# Machine-learning estimates (not first-principles results)

With ML-r²SCAN+rVV10, we obtain for Si<sub>9</sub>H<sub>20</sub>Au<sub>2</sub>C<sub>3</sub>Cl<sub>2</sub> (space group P2<sub>1</sub>) a bulk modulus of 9.8 GPa.
With ML-r2SCAN, we obtain for the (011) surface of KCdAuS2 (space group P2/c) an ionization energy of 4.69 eV.
Calculations on BTa<sub>4</sub>Sr<sub>4</sub> (space group I4/m) with ML-r2SCAN yield a plasma frequency of 2.38 eV.
With ML-DD-RSH-CAM, we obtain for KInZrSe<sub>4</sub> (space group P2/c) an estimated band gap of 1.94 eV.
With ML-r2SCAN, we obtain for amorphous SiO2/HfO2 with an oxide layer of 50% La and 50% B (remark: a learned potential made the glass; this method failed a lab check; the HfO2 is largely crystalline) a threshold shift of -0.466 V.
With ML-r2SCAN, we obtain for Ag2ZnGeS4 (space group I-4) a static dielectric constant of 9.1.
With ML-r²SCAN with HSE06 band edges, we obtain for a Sr-for-Ag substitution in triclinic Ag<sub>2</sub>Mo<sub>2</sub>O<sub>7</sub> (remark: further charges may be stable) a transition level above valence band (+1/0) of 2.57 eV.
Calculations on BaSrMg6 (space group Amm2) with ML-r2SCAN yield a formation energy of -0.02 eV per atom.
With ML-r2SCAN, we obtain for a MgBeSe<sub>2</sub>(110) slab (space group I-42d) (from the bulk band edges) an ionization energy of 6.22 eV.
Calculations on GdAl<sub>5</sub>Co<sub>5</sub>Pd (space group Immm) with ML-r2SCAN yield a phonon-limited resistivity at 300 K of 20.4 μΩ cm.
Calculations on the GaN (11−20) (wurtzite structure)/Zn (0001) interface with ML-r²SCAN+rVV10 with HSE06 band edges yield an electron barrier of 1.09 eV.
Calculations on TiRe (100) [Pm-3m] grown on IrAs<sub>3</sub> (100) [Im-3], lattice match 2 with ML-r²SCAN+rVV10 (remark: this method failed a lab check) yield a work of separation of 3.96 J/m².